Output of a DFT surrogate (not calculations)

chalcopyrite zinc tin antimonide, Sn<sub>Zn</sub>
functional: ML-DD-RSH-CAM
remark: further charges may be stable
charge-state transition level (+1/0) referenced to the VBM: 0.59 eV

orthorhombic Cs<sub>2</sub>MgZnP<sub>2</sub> (cesium magnesium zinc phosphide) (space group Ibam), Si<sub>Cs</sub>
functional: ML-DD-RSH-CAM
remark: further charges may be stable
charge-state transition level (+1/0) referenced to the VBM: 1.34 eV

cubic aluminium nitride (space group F-43m), N<sub>Al</sub>
functional: ML-HSE06
remark: further charges may be stable
charge-state transition level (+1/0) referenced to the VBM: 2.43 eV

BaZrO3 (space group R-3c), Ce on Zr's site
functional: ML-r2SCAN with HSE06 band edges
remark: further charges may be stable
charge-state transition level (+1/0) referenced to the VBM: 0.78 eV

tetragonal calcium molybdenum oxide (space group I4<sub>1</sub>/a), Ce<sub>Ca</sub>
functional: ML-r2SCAN with HSE06 band edges
remark: further charges may be stable
charge-state transition level (+1/0) referenced to the VBM: 4.21 eV

Pd(NO3)2 (space group P21/c), Dy on Pd's site
functional: ML-r2SCAN+rVV10 with HSE06 band edges
remark: further charges may be stable; 4f levels left out
charge-state transition level (+1/0) referenced to the VBM: 1.89 eV

rhombohedral Zn<sub>5</sub>Ti<sub>4</sub>Ta<sub>2</sub>O<sub>18</sub> (zinc titanium tantalum oxide) (space group R-3), Ti<sub>i</sub>
functional: ML-r2SCAN with HSE06 band edges
remark: further charges may be stable
charge-state transition level (+1/0) referenced to the VBM: 4.14 eV

triclinic Bi<sub>3</sub>SbO<sub>7</sub> (space group P-1), Cr<sub>Sb</sub>
functional: ML-r2SCAN with HSE06 band edges
remark: further charges may be stable
charge-state transition level (+1/0) referenced to the VBM: 0.76 eV

trigonal AuInSnSe<sub>3</sub> (gold indium tin selenide) (space group P3), Se<sub>Au</sub>
functional: ML-r2SCAN+rVV10 with HSE06 band edges
remark: further charges may be stable
charge-state transition level (+1/0) referenced to the VBM: 0.48 eV

Ge(SeO3)2 (space group Pa-3), Cl on O's site
functional: ML-r2SCAN with HSE06 band edges
remark: further charges may be stable
charge-state transition level (+1/0) referenced to the VBM: 2.87 eV

monoclinic Ba<sub>3</sub>As<sub>14</sub> (barium arsenide) (space group P2<sub>1</sub>/c), Te<sub>As</sub>
functional: ML-r2SCAN+rVV10 with HSE06 band edges
remark: further charges may be stable
charge-state transition level (+1/0) referenced to the VBM: 1.18 eV

BaCdSe2 (space group Pmc21), Se on Cd's site
functional: ML-HSE06
remark: further charges may be stable
charge-state transition level (+1/0) referenced to the VBM: 0.51 eV

orthorhombic scandium tungstate, Zr<sub>Sc</sub>
functional: ML-HSE06
remark: further charges may be stable
charge-state transition level (+1/0) referenced to the VBM: 4.95 eV

tetragonal lanthanum oxide chloride (space group P4/nmm), V<sub>Cl</sub>
functional: ML-r2SCAN with HSE06 band edges
remark: further charges may be stable
charge-state transition level (+1/0) referenced to the VBM: 4.69 eV

trigonal BeTiN<sub>2</sub> (beryllium titanium nitride) (space group P3m1), Al<sub>Be</sub>
functional: ML-r2SCAN with HSE06 band edges
remark: further charges may be stable
charge-state transition level (+1/0) referenced to the VBM: 2.25 eV

Bi2Ti2O7 (space group C2/m), Al on Ti's site
functional: ML-DD-RSH-CAM
remark: further charges may be stable
charge-state transition level (+1/0) referenced to the VBM: 0.91 eV

tetragonal palladium monosulfide (space group P4<sub>2</sub>/m), As<sub>S</sub>
functional: ML-r2SCAN with HSE06 band edges
remark: further charges may be stable
charge-state transition level (+1/0) referenced to the VBM: 0.61 eV

orthorhombic magnesium metavanadate (space group Pbcn), I<sub>O</sub>
functional: ML-HSE06
remark: further charges may be stable
charge-state transition level (+1/0) referenced to the VBM: 2.48 eV

cubic Cd<sub>6</sub>GeO<sub>8</sub> (space group Fm-3m), Dy<sub>Cd</sub>
functional: ML-DD-RSH-CAM
remark: further charges may be stable; 4f levels left out
charge-state transition level (+1/0) referenced to the VBM: 2.42 eV

orthorhombic Dy<sub>2</sub>CdS<sub>4</sub> (dysprosium cadmium sulfide) (space group Pnma), In<sub>Cd</sub>
functional: ML-r2SCAN with HSE06 band edges
remark: further charges may be stable; 4f levels left out
charge-state transition level (+1/0) referenced to the VBM: 2.57 eV

hexagonal Ca<sub>10</sub>Mg<sub>2</sub>CdS<sub>13</sub> (calcium magnesium cadmium sulfide) (space group P6<sub>3</sub>/mcm), Tm<sub>Ca</sub>
functional: ML-HSE06
remark: further charges may be stable; 4f levels left out
charge-state transition level (+1/0) referenced to the VBM: 3.28 eV

rhombohedral SnP<sub>2</sub>S<sub>6</sub> (space group R3), Sn<sub>S</sub>
functional: ML-r2SCAN with HSE06 band edges
remark: further charges may be stable
charge-state transition level (+1/0) referenced to the VBM: 1.17 eV

HfO2 (space group Pca21), F on O's site
functional: ML-r2SCAN with HSE06 band edges
remark: further charges may be stable
charge-state transition level (+1/0) referenced to the VBM: 5.47 eV

monoclinic In<sub>7</sub>GaO<sub>12</sub> (indium gallium oxide) (space group C2/c), Cl<sub>O</sub>
functional: ML-r2SCAN with HSE06 band edges
remark: further charges may be stable
charge-state transition level (+1/0) referenced to the VBM: 2.66 eV

BaAg2MgV2O8 (space group P-3), La on Ag's site
functional: ML-r2SCAN with HSE06 band edges
remark: further charges may be stable
charge-state transition level (+1/0) referenced to the VBM: 3.58 eV

orthorhombic Mg<sub>2</sub>ZnS<sub>3</sub> (magnesium zinc sulfide) (space group Cmc2<sub>1</sub>), Mg<sub>Zn</sub>
functional: ML-HSE06
remark: further charges may be stable
charge-state transition level (+1/0) referenced to the VBM: 0.01 eV

hexagonal MoWSe<sub>2</sub>S<sub>2</sub> (space group P-6m2), substitutional vanadium on the tungsten site
functional: ML-r2SCAN+rVV10 with HSE06 band edges
remark: further charges may be stable
charge-state transition level (+1/0) referenced to the VBM: 0.01 eV

hexagonal stannic sulfide (space group P6<sub>3</sub>mc), substitutional vanadium on the tin site
functional: ML-HSE06
remark: further charges may be stable
charge-state transition level (+1/0) referenced to the VBM: 0.36 eV

monoclinic Ag<sub>2</sub>SiSe<sub>3</sub> (space group P2<sub>1</sub>/c), Sr<sub>Ag</sub>
functional: ML-HSE06
remark: further charges may be stable
charge-state transition level (+1/0) referenced to the VBM: 1.71 eV

cubic lanthanum iron oxide (space group F-43m), V<sub>O</sub>
functional: ML-HSE06
remark: further charges may be stable
charge-state transition level (+1/0) referenced to the VBM: 2.76 eV

trigonal potassium germanium fluoride (space group P-3m1), S<sub>F</sub>
functional: ML-HSE06
remark: further charges may be stable
charge-state transition level (+1/0) referenced to the VBM: 3.63 eV

orthorhombic Mg<sub>6</sub>Bi<sub>3</sub>Sb (magnesium bismuth antimonide) (space group Cmc2<sub>1</sub>), H<sub>i</sub>
functional: ML-r2SCAN+rVV10 with HSE06 band edges
remark: further charges may be stable
charge-state transition level (+1/0) referenced to the VBM: 0.34 eV